cubic TiN(100) deposited on orthorhombic InS(010) was studied in ML-r²SCAN+rVV10 with HSE06 band edges (remark: this method failed a lab check), where its electron barrier height equals 0.61 eV.
P-3m1 Sc2C(01-11) on F-43m InAs(100) was studied in ML-r²SCAN+rVV10 with HSE06 band edges (remark: this method failed a lab check), where its electron barrier height equals -0.37 eV.
Within ML-r²SCAN+rVV10 with HSE06 band edges, cubic Co₂MnSi(110) deposited on tetragonal HfO₂(100) (remark: this method failed a lab check) is found to have an electron barrier height of 2.52 eV.
Within ML-r²SCAN+rVV10 with HSE06 band edges, Pm-3m PrCd(110) on P4/nmm LaSF(001) (remark: this method failed a lab check; 4f levels left out) is found to have an electron barrier height of -0.34 eV.
P63/mmc NbSe2(0001) on P4/nmm MoO3(001) was studied in ML-r²SCAN+rVV10 with HSE06 band edges (remark: this method failed a lab check), where its electron barrier height equals -0.08 eV.
cubic ZrIr₃(111) deposited on antifluorite Na₂Te(111) was studied in ML-r²SCAN+rVV10 with HSE06 band edges (remark: this method failed a lab check), where its electron barrier height equals 0.35 eV.
Within ML-r²SCAN+rVV10 with HSE06 band edges, cubic YPt₃(100) deposited on hexagonal GaN(112̄0) (remark: this method failed a lab check) is found to have an electron barrier height of 1.45 eV.
Within ML-r²SCAN+rVV10 with HSE06 band edges, trigonal HfTe₂(0001) deposited on tetragonal WO₃(001) (remark: this method failed a lab check) is found to have an electron barrier height of -0.27 eV.
Within ML-r²SCAN+rVV10 with HSE06 band edges, orthorhombic Ag₃Sn(001) deposited on tetragonal BaO₂(001) (remark: this method failed a lab check) is found to have an electron barrier height of 2.01 eV.
Within ML-r²SCAN+rVV10 with HSE06 band edges, orthorhombic AuSn₄(010) deposited on cubic BaS(100) (remark: this method failed a lab check) is found to have an electron barrier height of 1.02 eV.
Pnma TiSi(210) on P-62m NaO(0001) was studied in ML-r²SCAN+rVV10 with HSE06 band edges (remark: this method failed a lab check), where its electron barrier height equals 1.82 eV.
cubic YB₁₂(110) deposited on hexagonal Si₃N₄(0001) was studied in ML-r²SCAN+rVV10 with HSE06 band edges (remark: this method failed a lab check), where its electron barrier height equals 3.76 eV.
pyrite-type PdAs₂(100) deposited on cubic MgS(100) was studied in ML-r²SCAN+rVV10 with HSE06 band edges (remark: this method failed a lab check), where its electron barrier height equals 2.43 eV.
Within ML-r²SCAN+rVV10 with HSE06 band edges, cubic LaSe(100) deposited on 4H SiC(101̄0) (remark: this method failed a lab check) is found to have an electron barrier height of 1.90 eV.
Fd-3m LaRu2(110) on I41/amd YPO4(110) was studied in ML-r²SCAN+rVV10 with HSE06 band edges (remark: this method failed a lab check), where its electron barrier height equals 2.74 eV.
Within ML-r²SCAN+rVV10 with HSE06 band edges, ZrSi2-type HfGe₂(001) deposited on orthorhombic Sb₂S₃(100) (remark: this method failed a lab check) is found to have an electron barrier height of 0.46 eV.
Within ML-r²SCAN+rVV10 with HSE06 band edges, Pnma Ir3Si4(100) on P21/c HfO2(111) (remark: this method failed a lab check) is found to have an electron barrier height of 1.27 eV.
Within ML-r²SCAN+rVV10 with HSE06 band edges, hexagonal LaCu₂(101̄1) deposited on rhombohedral MgPSe₃(0001) (remark: this method failed a lab check) is found to have an electron barrier height of 1.18 eV.
Within ML-r²SCAN+rVV10 with HSE06 band edges, Pm-3m TiTc(110) on P4/nmm LaCuOSe(102) (remark: this method failed a lab check) is found to have an electron barrier height of 1.25 eV.
α2-Ti₃Al(101̄0) deposited on tetragonal CaO₂(001) was studied in ML-r²SCAN+rVV10 with HSE06 band edges (remark: this method failed a lab check), where its electron barrier height equals 2.34 eV.
rutile IrO₂(110) deposited on PbFCl-type NdSF(001) was studied in ML-r²SCAN+rVV10 with HSE06 band edges (remark: this method failed a lab check; 4f levels left out), where its electron barrier height equals 0.57 eV.
Within ML-r²SCAN+rVV10 with HSE06 band edges, orthorhombic LaRh(001) deposited on cubic BaZrO₃(100) (remark: this method failed a lab check) is found to have an electron barrier height of 0.75 eV.
Within ML-r²SCAN+rVV10 with HSE06 band edges, bcc Mo(110) deposited on orthorhombic Ag₂SeO₄(111) (remark: this method failed a lab check) is found to have an electron barrier height of 0.03 eV.
hexagonal NiSb(101̄0) deposited on trigonal HfS₂(0001) was studied in ML-r²SCAN+rVV10 with HSE06 band edges (remark: this method failed a lab check), where its electron barrier height equals 0.29 eV.